Per our discussion, NdSO₄ has an ML-estimated elastic stiffness c_33 of 145 GPa.